Q: What does ML-HSE06 hybrid DFT give for Sc2MnSnO6 (space group P21/c)?
A: The max. atomic moment is 4.2 μB.

Task: estimate the ML-r2SCAN meta-GGA result for Mn7Ge (space group P1).
Answer: max. atomic moment 3.86 μB

Q: What does ML-r2SCAN meta-GGA give for BaGd2Ru8Si4P4 (space group P4/mmm)?
A: The max. atomic moment is 7.2 μB.

Q: What does ML-r2SCAN+U+rVV10 give for MnSn2O5 (space group Pmn21)?
A: The max. atomic moment is 4.2 μB.

Q: What does ML-r2SCAN meta-GGA give for Fe7Al6B28 (space group P6/m)?
A: The max. atomic moment is 1.33 μB.

Task: estimate the ML-r2SCAN+U result for KUSi2O7 (space group P4/mbm).
Answer: max. atomic moment 0.93 μB

Q: What does ML-r2SCAN+rVV10 give for CuNbSiS4 (space group Amm2)?
A: The max. atomic moment is 0.382 μB.

Task: estimate the ML-r2SCAN meta-GGA result for Gd2Ru2In (space group Immm).
Answer: max. atomic moment 7.2 μB

Task: estimate the ML-r2SCAN meta-GGA result for Sc5FeRh6 (space group P4/mmm).
Answer: max. atomic moment 3.49 μB

Q: What does ML-r2SCAN meta-GGA give for ThGa2Co9 (space group R-3m)?
A: The max. atomic moment is 1.88 μB.

Q: What does ML-r2SCAN meta-GGA give for GeMo2N4 (space group R3m)?
A: The max. atomic moment is 0.361 μB.

Task: estimate the ML-r2SCAN meta-GGA result for Gd3Mg2Ge3O11N (space group F222).
Answer: max. atomic moment 6.9 μB